Predictions of a model fitted to DFT for real and hypothetical materials (not first-principles results).

a-(SnO2)0.494(Ga2O3)0.214(ZnO)0.208(In2O3)0.084 / ML-r²SCAN (remark: a learned potential made the glass) / total dielectric constant (electronic + ionic) 13.9
AlP/Hg0.125Mg0.875S heterojunction grown on In0.125Al0.875As(001) / ML-HSE06+SOC (remark: this method failed a lab check) / ΔEc (Hg0.125Mg0.875S relative to AlP) 0.19 eV
CaB2Te4 [P21/c], (001) surface / ML-r²SCAN / surface energy 0.15 J m⁻²
antiperovskite Sc3TlC / ML-r²SCAN / electron-phonon resistivity at 300 K 50 μΩ-cm
AgCo4GaSe8 [F-43m], (100) surface, from the bulk band edges / ML-r²SCAN / IP 5.31 eV
amorphous Zr80Si20 oxide / ML-r2SCAN+rVV10 (remark: a learned potential made the glass) / ΔE_form -3.51 eV per atom
Ca7B2 [P63/m] / ML-r²SCAN / enthalpy of formation -0.01 eV per atom
orthorhombic Na2CdSnS4 [Pna2_1, orthorhombic] / ML-r²SCAN / shear modulus G 9.6 GPa
V(110) on BaO-ended BaSnO3(001) (cubic perovskite structure) / ML-r2SCAN+rVV10 with HSE06 band edges / Ec − EF at the interface -0.74 eV
Hf9V4MoC10 [Cmcm] / ML-DFT-LDA / bulk modulus B 244 GPa
rhombohedral LaTm3Zr3NiC4 [R-3m, rhombohedral], (0001) slab / ML-r²SCAN / surface energy 0.88 J m⁻²
cubic Zn (zinc metal) [Fm-3m, cubic], dilute-limit Ta incorporation / ML-r²SCAN / solution energy referenced to the solute's elemental chemical potential 0.89 eV
Ge2NbO6 [Cmcm] / ML-r²SCAN / estimated band-gap energy 0.51 eV
a-Ge17Sb62Se21 / ML-r2SCAN with HSE06's shift (remark: a learned potential made the glass; this method failed a lab check) / estimated Tauc optical gap 0.27 eV
amorphous Hf51Ti39La10 oxide / ML-r2SCAN with HSE06's shift (remark: a learned potential made the glass; this method failed a lab check) / estimated Tauc optical gap 4.31 eV
Co2Si contact on Si (100), with Ge segregation / ML-r²SCAN / interface energy 0.78 J m⁻²
monoclinic Mg5HgBr12 [C2/m, monoclinic] / ML-r2SCAN+rVV10 / hole effective mass 2.27 mₑ
Al0.375Ga0.625As0.375P0.625/GaP on GaP(001) / ML-HSE06+SOC (remark: this method failed a lab check) / ΔEc (GaP relative to Al0.375Ga0.625As0.375P0.625) 0.23 eV
a-(Al2O3)0.429(MgO)0.571 / ML-r²SCAN (remark: a learned potential made the glass) / total dielectric constant (electronic + ionic) 8.9
V3B2 contact on 3C-SiC (110) / ML-r2SCAN with HSE06 band edges (remark: this method failed a lab check) / Ec − EF at the interface 0.47 eV
monoclinic B4C (tetraboron carbide) [Cm, monoclinic], sodium in an interstitial position, growth conditions giving the lowest defect formation energy / ML-r2SCAN with HSE06 band edges (remark: further charges may be stable) / formation energy with the Fermi level at midgap 5.54 eV
ML PtTe2 in contact with RuAl (110) / ML-r2SCAN+rVV10 / unrelaxed W_sep 1.86 J m⁻²
a-Hf0.75Si0.25O1.085N0.61 / ML-r2SCAN+rVV10 (remark: a learned potential made the glass) / density 8.26 g/cm^3
rhombohedral Mn2BiAs [R-3, rhombohedral] / ML-r2SCAN+rVV10 / Drude plasma energy ħΩ_p 3.09 eV